Machine-learning estimates, not calculations

ML-r2SCAN+rVV10 gives Fd$\bar{3}$m NdPt$_2$(111) grown on P3$_1$21 GeO$_2$(10$\bar{1}$0) (remark: this method failed a lab check: work of separation) a work per unit area to separate the interface into two free surfaces of 3.76 J/m².
ML-r2SCAN+rVV10 predicts that Pm-3m YbIn(110) on I4/mmm Y2BiO2(001) has a work per unit area to separate the interface into two free surfaces of 2.03 J/m².
ML-r2SCAN+rVV10 gives I4/mmm WSi2(110) on P-3m1 CaMg2As2(0001) (remark: this method failed a lab check: work of separation) a work per unit area to separate the interface into two free surfaces of 1.74 J/m².
ML-r2SCAN+rVV10 gives P6$_3$/mmc Os(0001) grown on Pm$\bar{3}$m Sc$_3$InN(111) a work per unit area to separate the interface into two free surfaces of 4.4 J/m².
ML-r2SCAN+rVV10 predicts that P6$_3$/mmc Sr(10$\bar{1}$1) grown on I4$_1$md TaAs(103) has a work per unit area to separate the interface into two free surfaces of 1.79 J/m².
ML-r2SCAN+rVV10 gives I4$_1$/amd TiO$_2$(112) grown on I4/mmm Na$_2$HgO$_2$(001) a work per unit area to separate the interface into two free surfaces of 0.35 J/m².
ML-r2SCAN+rVV10 predicts that Ru(0001) on N-ended Ta2N(−12−11) (ε-Fe2N structure) (remark: this method has passed no lab check, and failed one on pairs that react) has a reversible work per unit area to separate the interface into two free surfaces of 4.46 J/m².
ML-r2SCAN+rVV10 gives P6$_3$/mcm Zr$_5$Al$_3$C(0001) grown on Im$\bar{3}$m Li(111) a work per unit area to separate the interface into two free surfaces of 1.94 J/m².
ML-r2SCAN+rVV10 predicts that Pm$\bar{3}$m TbZn(110) grown on P6$_3$mc CdS(11$\bar{2}$0) (remark: this method failed a lab check: work of separation) has a work per unit area to separate the interface into two free surfaces of 1.7 J/m².
ML-r2SCAN+rVV10 predicts that P6$_3$/mcm Zr$_5$Al$_3$C(10$\bar{1}$0) grown on P4$_1$2$_1$2 MgAs$_4$(100) (remark: this method failed a lab check: work of separation) has a work per unit area to separate the interface into two free surfaces of 1.99 J/m².
ML-r2SCAN+rVV10 predicts that Ag(111)/orthorhombic perovskite-structured YAlO$_3$(001) (remark: this method failed a lab check: a work of adhesion's change between two substrates) has a reversible work per unit area to separate the interface into two free surfaces of 0.85 J/m².
ML-r2SCAN+rVV10 gives P$\bar{4}$2$_1$c Pd$_4$Se(100) grown on P6/mmm YSi$_2$(10$\bar{1}$1) a work per unit area to separate the interface into two free surfaces of 3.57 J/m².